{"formula": "Zn3InN3", "sg": "I4/mmm, tetragonal", "case": "(103) surface", "xc": "ML-r2SCAN", "electron work function [eV]": 4.4}
{"formula": "NaI(100) (Fm-3m) with an AgAlS2(101) (I-42d) overlayer", "xc": "ML-r²SCAN+rVV10 with HSE06 band edges", "valence band discontinuity ΔE_v (positive if higher in the film) [eV]": 0.5}
{"formula": "MnLaNi2O6", "sg": "P-3m1", "case": "(10-11) surface", "xc": "ML-r2SCAN", "surface energy [J m⁻²]": 1.1}
{"formula": "Y3Fe2Si2", "sg": "Cmcm, orthorhombic", "case": "(010) surface", "xc": "ML-r2SCAN", "electron work function [eV]": 2.7}
{"formula": "TiWO2(PO4)2", "sg": "I4/m, tetragonal", "xc": "ML-HSE06", "ε_inf": 3.6}
{"formula": "La3ZnN3", "sg": "P4/mmm, tetragonal", "case": "(101) surface", "xc": "ML-r2SCAN", "surface energy [J m⁻²]": 0.9}
{"formula": "MgInGaSn", "sg": "F-43m", "xc": "ML-r2SCAN", "plasma energy ħω_p [eV]": 8.7}
{"formula": "PdNi2", "sg": "P-3m1, trigonal", "case": "(0001) surface", "xc": "ML-RPBE", "RPBE ΔE_ads(*H) [eV]": -0.2}